These calculated values have been blurred a little, so none is exact

monoclinic gallia, F substitutional on O neighboring a Hf substitutional on Ga
functional: approximate HSE06
binding energy E_b (energy cost of separating the pair) for Fermi energy at the conduction band edge: -0.65 eV

alpha-quartz silicon dioxide, interstitial F neighboring interstitial H
functional: approximate HSE06
remark: F_i can rearrange into a lower defect
binding energy E_b (energy cost of separating the pair) for (F_i–H_i)^{0} formed from F_i^{-1} + H_i^{+1}: 2.12 eV

hafnium dioxide (HfO2) (Pca21), C substitutional on O neighboring a C substitutional on O
functional: approximate HSE06
remark: the host may rearrange around C_O–C_O(+6); C_O–C_O(+6) may not be converged; a level of C_O–C_O may be missing
binding energy E_b (energy cost of separating the pair) for (C_O–C_O)^{+6} formed from C_O^{+3} + C_O^{+3}: 2.19 eV

h-BN (P63/mmc), B on N's site next to B on N's site
functional: approximate HSE06
binding energy E_b (energy cost of separating the pair) for neutral pair from neutral constituents: 3.47 eV

gallium(III) nitride (GaN), O substitutional on N neighboring a Si substitutional on Ga
functional: approximate HSE06
binding energy E_b (energy cost of separating the pair) for neutral pair from neutral constituents: -0.23 eV